Estimated by a model fitted to DFT

With ML-predicted r2SCAN+rVV10, we obtain for WC(112̄0) [P6̄m2]/MoO₂(001) [P4₂/mnm] a work of separation of 3.72 J/m².

With ML-predicted r2SCAN+rVV10, we obtain for Mo₂B(001) [I4/mcm]/Pd₇Se₂(001) [P2₁/c] a work of separation of 4.17 J/m².

With ML-predicted r2SCAN+rVV10, we obtain for CdS(0001)A [P6₃mc]/Ba₂NF(011̄2) [R3̄m] a work of separation of 1.01 J/m².

Calculations on C(111) [Fd3̄m]/Ba₃In₂O₆(001) [I4/mmm] with ML-predicted r2SCAN+rVV10 yield a work of separation of 0.84 J/m².

With ML-predicted r2SCAN+rVV10, we obtain for P63/mmc Co(10-11) on Pn-3m SiC2N4(100) (remark: this method failed a lab check: work of separation) a work of separation of 1.05 J/m².

With ML-predicted r2SCAN+rVV10, we obtain for TlAgTe(001) [Pnma]/TiS₃(001) [P2₁/m] a work of separation of 0.28 J/m².

Calculations on CuInO₂(112̄0) [R3̄m]/CsICl₂(011̄2) [R3̄m] with ML-predicted r2SCAN+rVV10 yield a work of separation of 0.49 J/m².

With ML-predicted r2SCAN+rVV10, we obtain for La(111) [Fm3̄m]/Zr(101̄0) [P6₃/mmc] a work of separation of 2.55 J/m².

With ML-predicted r2SCAN+rVV10, we obtain for CuAu(101) [P4/mmm]/Zr₅Te₄(110) [I4/m] a work of separation of 1.49 J/m².

With ML-predicted r2SCAN+rVV10, we obtain for Pd₃Te₂(010) [Cmcm]/ZrO₂(001) [P4₂/nmc] (remark: this method failed a lab check: work of separation) a work of separation of 0.67 J/m².

Calculations on NiSi(001) [Pnma]/RbHoO₂(101̄4) [R3̄m] with ML-predicted r2SCAN+rVV10 (remark: this method failed a lab check: work of separation) yield a work of separation of 1.4 J/m².

Calculations on P63/mcm Sc5Si3(10-10) on F-43m ZnSe(110) with ML-predicted r2SCAN+rVV10 (remark: this method failed a lab check: work of separation) yield a work of separation of 1.89 J/m².